Surrogate-model predictions

ML-estimated HSE06 run on 3C-SiC, B at a site normally held by Si next to the Ge-on-C substitution finished: energy lowering upon pairing, B_Si(0) + Ge_C(0) → B_Si–Ge_C(0) = 1.82 eV
ML-HSE06 run on wurtzite AlN, Nb on Al's site next to interstitial C finished: pair binding energy (Nb_Al(+2) + C_i(+2) → Nb_Al–C_i(+4)) = -1.76 eV
ML-estimated HSE06 run on zinc-blende ZnTe, substitutional F on the Te sublattice diffusing with a Te vacancy, q = +1 finished: hopping barrier for long-range diffusion = 2 eV
ML-HSE06 run on zinc-blende GaSb [F-43m], Be at a Ga site next to Zr on the Ga site finished: equilibrium binding energy at the conduction band's bottom = 0.26 eV
ML-estimated r2SCAN run on cuprite Cu2O, As_i with charge +1 finished: rate-limiting migration barrier = 0.72 eV
ML-r2SCAN run on InGaAs2 [P-4m2], Se interstitial [-2], ordered zinc-blende finished: activation energy for migration = 0.88 eV
estimated HSE06 run on crystalline InGaZnO4, with Ga and Zn ordered in rows, Zr_In-Co_i complex (remark: shallow levels aren't counted) finished: ε(+3/+2) above the valence band maximum = 1.55 eV
ML-predicted HSE06 run on zinc-blende GaAs, Ga on As's site next to interstitial Na finished: binding energy, neutral complex from neutral partners = 1.45 eV
surrogate HSE06 run on wurtzite ZnO, Al on Zn's site next to interstitial Mn finished: charge-neutral pair binding energy = 0.03 eV
surrogate r2SCAN run on Si3N4 [P63/m], Se migration by the vacancy mechanism, β-phase, on N's site, paired with a vacancy of N, charge +2 finished: migration enthalpy = 4.97 eV
ML-r2SCAN run on BAs [F-43m], Ge atom at an interstitial site in charge state 0, zinc-blende finished: migration barrier = 1.38 eV
ML-HSE06 run on wurtzite GaN, Cl on N's site next to interstitial Co (remark: shallow levels aren't counted) finished: +3/+1 thermodynamic level (from VBM) = 2.39 eV